HgCdSnGeAs4 (space group No. 82)
functional: ML-r2SCAN+rVV10
heat of formation: -0.07 eV/atom

CaPt2Ge (calcium platinum germanide) (space group No. 62)
functional: ML-r2SCAN
heat of formation: -0.90 eV/atom

KNb3Sn2N8 (potassium niobium tin nitride) (space group No. 144)
functional: ML-HSEsol
heat of formation: -0.51 eV/atom

MnMo2Se4S2 (space group No. 9)
functional: ML-r2SCAN+rVV10
heat of formation: -0.75 eV/atom